Estimates for ideal, clean interfaces

a CoAl(110)/IrO₂(100) stack was studied in ML-predicted r2SCAN+rVV10, where its work of separation (WoS) equals 3.55 J/m2.
a Ru₂B₃(101̄0)/Hf₂S(0001) stack was studied in ML-predicted r2SCAN+rVV10, where its work of separation (WoS) equals 5.45 J/m2.
Within ML-predicted r2SCAN+rVV10, a Li(110)/Sc₅Ge₃(101̄0) stack is found to have a work of separation (WoS) of 1.67 J/m2.
a HfMo₂(100)/FePt(101) stack was studied in ML-predicted r2SCAN+rVV10, where its work of separation (WoS) equals 3.98 J/m2.